ML estimates for known or invented materials (not calculations)

[ML-r2SCAN meta-GGA] Pt2Ge on ZnO(10-10): interface energy = 0.97 J/m²
[ML-r2SCAN meta-GGA] Re (P63/mmc), dilute Ir solute: heat of solution from its element = -0.68 eV